Estimated by a model fitted to DFT

Q: What does ML-estimated r²SCAN+rVV10 give for trigonal Ti2O(01-11) deposited on TaN(10-10) [P-62m]?
A: The ideal work of separation is 4.5 J m⁻².

Task: estimate the ML-estimated r²SCAN+rVV10 result for Ru(0001) on Y-ended YB2(11−21) (aluminium diboride structure) (remark: this method has passed no lab check, and failed one on pairs that react).
Answer: ideal work of separation 3.1 J m⁻²

Q: What does ML-estimated r²SCAN+rVV10 give for tetragonal CuAu(110) deposited on cubic TiRe(110)?
A: The ideal work of separation is 4.3 J m⁻².

Q: What does ML-estimated r²SCAN+rVV10 give for W(110) [Im-3m] deposited on orthorhombic CsPbBr3(010) (remark: this method failed a lab check: work of separation)?
A: The ideal work of separation is 1.3 J m⁻².